Surrogate-model predictions

Q: What does surrogate r2SCAN give for the 0 state of the interstitial Ni atom in ZrO2 (space group P42/nmc) (tetragonal)?
A: The migration energy is 1.33 eV.

Q: What does surrogate HSE06 give for the Ni interstitial immediately neighbouring Ca occupying one Al site in wurtzite AlN (remark: shallow levels aren't counted)?
A: The ε(+2/+1) referenced to the valence band edge is 0.15 eV.

Q: What does surrogate r2SCAN give for In_int in charge state +3 in Si2N2O (orthorhombic)?
A: The migration barrier is 1.01 eV.

Q: What does ML-predicted HSE06 give for diffusing Sc interstitials in charge state +1 in MgO (rock-salt)?
A: The long-range migration barrier is 1.13 eV.